# Machine-learning estimates for materials that may not exist (not simulated directly)

largely disordered IrTi on amorphous HfSiO4
functional: ML-r2SCAN
remark: a learned potential made the glass
unrelaxed work of adhesion: 3.01 J/m^2

crystalline Tc3Mo on amorphous SiO2
functional: ML-r2SCAN
remark: a learned potential made the glass
unrelaxed work of adhesion: 1.43 J/m^2

HfY electrode on HfO2
functional: ML-r2SCAN
remark: a learned potential made the glass
unrelaxed work of adhesion: 3.65 J/m^2

Re3Os on amorphous ZrO2
functional: ML-r2SCAN
remark: a learned potential made the glass
unrelaxed work of adhesion: 2.72 J/m^2

crystalline Ti3MoN4 on amorphous HfO2
functional: ML-r2SCAN
remark: a learned potential made the glass
unrelaxed work of adhesion: 1.86 J/m^2

Y3Ir on amorphous HfO2 with 7 O/nm² between them
functional: ML-r2SCAN
remark: a learned potential made the glass
unrelaxed work of adhesion: 3.48 J/m^2

crystalline MoZr on amorphous HfO2 with 7 O/nm² between them
functional: ML-r2SCAN
remark: a learned potential made the glass
unrelaxed work of adhesion: 3.35 J/m^2

Zn3Lu on amorphous Al2O3
functional: ML-r2SCAN
remark: a learned potential made the glass
unrelaxed work of adhesion: 1.92 J/m^2

Au3Si on amorphous HfO2
functional: ML-r2SCAN
remark: a learned potential made the glass
unrelaxed work of adhesion: 1.36 J/m^2

Ca3Ta electrode on HfO2
functional: ML-r2SCAN
remark: a learned potential made the glass
unrelaxed work of adhesion: 2.95 J/m^2

RuSr electrode on SiO2
functional: ML-r2SCAN
remark: a learned potential made the glass
unrelaxed work of adhesion: 2.14 J/m^2

Sr3Sb on amorphous Al2O3
functional: ML-r2SCAN
remark: a learned potential made the glass
unrelaxed work of adhesion: 2.39 J/m^2

TaMn electrode on SiO2
functional: ML-r2SCAN
remark: a learned potential made the glass
unrelaxed work of adhesion: 2.17 J/m^2

CuZr on amorphous HfSiO4
functional: ML-r2SCAN
remark: a learned potential made the glass
unrelaxed work of adhesion: 2.32 J/m^2

crystalline RuTa electrode on Al2O3
functional: ML-r2SCAN
remark: a learned potential made the glass
unrelaxed work of adhesion: 3.14 J/m^2

Cr3V electrode on ZrO2
functional: ML-r2SCAN
remark: a learned potential made the glass
unrelaxed work of adhesion: 3.41 J/m^2